Surrogate-model predictions

bcc Ta, vacancy-mediated Te diffusion on the Ta sublattice by ML-estimated r2SCAN → migration barrier 1.09 eV
Al2O3 (C2/m), Ta migration by the interstitial mechanism, θ-phase, charge +5 by ML-predicted r2SCAN → migration barrier 2.32 eV
fluorite-type CaF2, vacancy-mediated N diffusion on the F sublattice, singly negative by surrogate HSE06 → migration barrier 1.4 eV
zinc-blende SZn, interstitial Ga (Ga_i) diffusion, singly positive by ML-predicted r2SCAN → migration barrier 0.98 eV
HfO2 (P21/c), Co migration by the interstitial mechanism, monoclinic, charge +1 by surrogate HSE06 → migration barrier 2.85 eV
rutile O2Sn, interstitial Ti (Ti_i) diffusion, doubly positive by estimated r2SCAN → migration barrier 1.03 eV
GaP, vacancy-mediated Y diffusion on the Ga sublattice, triply negative by ML-r2SCAN → migration barrier 2.27 eV
LiTaO3 (R3c), N migration by the interstitial mechanism, rhombohedral, charge -1 by ML-predicted HSE06 → migration barrier 1.09 eV
SrTiO3 (I4/mcm), W migration by the interstitial mechanism, tetragonal, charge +2 by ML-predicted r2SCAN → migration barrier 1.83 eV
4H-CSi, vacancy-mediated Lu diffusion on the Si sublattice, net charge 0 by ML-estimated r2SCAN → migration barrier 5.26 eV
InP, interstitial Ni (Ni_i) diffusion, singly positive by surrogate r2SCAN → migration barrier 0.45 eV
zinc-blende BN, interstitial K (K_i) diffusion, singly positive by estimated HSE06 → migration barrier 1.89 eV
wurtzite BeO, vacancy-mediated Hf diffusion on the Be sublattice, net charge 0 by ML-estimated r2SCAN → migration barrier 2.45 eV
tetragonal O2Zr, vacancy-mediated B diffusion on the Zr sublattice, net charge -5 by estimated r2SCAN → migration barrier 2.61 eV
BAs (F-43m), vanadium migration by the interstitial mechanism, zinc-blende, charge -1 by ML-predicted r2SCAN → migration barrier 2.32 eV
Ir (Fm-3m), He migration by the interstitial mechanism, fcc by ML-estimated r2SCAN → migration barrier 0.39 eV
hexagonal La2O3, vacancy-mediated Br diffusion on the O sublattice, triply positive by surrogate HSE06 → migration barrier 1.51 eV
MgO, interstitial As (As_i) diffusion, net charge +5 by ML-predicted r2SCAN → migration barrier 3.16 eV
WC-type NTa, vacancy-mediated Cu diffusion on the N sublattice by ML-estimated r2SCAN → migration barrier 4.44 eV
bixbyite O3Sc2, vacancy-mediated Mn diffusion on the Sc sublattice, singly positive by estimated r2SCAN → migration barrier 2.82 eV
orthorhombic NiSi, vacancy-mediated O diffusion on the Ni sublattice by ML-estimated r2SCAN → migration barrier 1.96 eV
Si (Fd-3m), Fe migration by the interstitial mechanism, diamond-cubic, charge +2 by ML-predicted HSE06 → migration barrier 0.75 eV
AlN (P63mc), I migration by the interstitial mechanism, wurtzite, charge -1 by ML-r2SCAN → migration barrier 1.42 eV
α-quartz GeO2, interstitial W (W_i) diffusion, net charge +4 by ML-r2SCAN → migration barrier 1.53 eV